Rough figures, taken from calculations and perturbed at random.

For the lowest energy found relative to the nearest-neighbour configuration for defects 3.74 Å apart in charge state 0 for the O–Cd complex (O_N–Cd_Ga) in wurtzite GaN (P63mc, #186), the approximate r2SCAN meta-GGA value is about 0.48 eV.
For a system consisting of migration of the Co interstitial in ordered ferroelectric Hf0.5Zr0.5O2 (q = +3) (remark: At the highest saddle the closed shell isn't the lowest electronic state; If the spin changes on the way, to 2 unpaired electrons, the barrier in r2SCAN in the smaller cell could be as low as 3.18 eV; If the spin changes on the way, to 4 unpaired electrons, the barrier in r2SCAN could be as low as 2.86 eV; If the spin changes on the way, to 4 unpaired electrons, the barrier in HSE06 could be as low as 2.88 eV), the approximate r2SCAN meta-GGA upper-bound migration energy Em parallel to the (0 1 0) plane is 4.14 eV.
Approximate HSE06 hybrid DFT predicts the complex binding energy (EF at midgap, energy released on pairing) for Li on Ga's site next to Zn on Ga's site in wurtzite GaN (P63mc) to be about -0.8 eV.
Approximate HSE06 hybrid DFT complex binding energy (neutral defects, energy released on pairing) for the Zn–Ga complex (Zn_Ga–Ga_Sb) in cubic GaSb (remark: Ga_Sb(0) may not be converged): about -0.03 eV.
Using approximate r2SCAN meta-GGA, we find that the lowest energy found relative to the nearest-neighbour configuration for defects 4.14 Å apart in charge state +2 for F on O's site next to Si on Al's site in rhombohedral LaAlO3 (R-3c) is about -0.40 eV.
In the case of a Sc5Si3/Si(001) Schottky junction, with segregated La (remark: this method failed its lab check), the n-SBH from approximate r²SCAN with HSE06 band edges is about 0.3 eV.
[approximate r²SCAN with HSE06 band edges] The p-SBH for an Y3Si5/Si(110) Schottky junction, with segregated In (remark: this method failed its lab check) is 0.51 eV.
The value we adopt for the approximate r²SCAN+rVV10 with HSE06 band edges p-SBH of the CuAl2(110)/Pb2OClF(010) contact (remark: this method failed a lab check: a barrier's change between two metals on one substrate) is 2.60 eV.
[approximate HSE06 hybrid DFT] The complex binding energy (neutral defects, energy released on pairing) for the F–Sn complex (F_i–Sn_Ge) in α-Ge is -0.18 eV.
The entry for MoTa on amorphous ZrO2 (remark: a learned potential made the glass) records the approximate r2SCAN meta-GGA work of separation W_sep without relaxation as about 3.49 J/m².
According to approximate HSE06 hybrid DFT, the complex binding energy (neutral defects, energy released on pairing) for the vacancy–vacancy complex (V_O–V_O) in monoclinic HfO2 (P21/c, #14) equals 0.49 eV.
System: F as an interstitial at the interface of AlN on GaN(0001) (2.85×10¹⁴ per cm²); functional: approximate r2SCAN meta-GGA; segregation energy E_seg from the GaN interior: about -0.5 eV.
Evaluating the VBO (first layer relative to the second layer) for the BaZrO3/Sr0.5Pb0.5Zr0.25Hf0.75O3 heterojunction on a (001) Sr0.5Pb0.5Zr0.25Hf0.75O3 substrate with approximate dielectric-dependent hybrid with spin–orbit coupling gives about -1.12 eV.
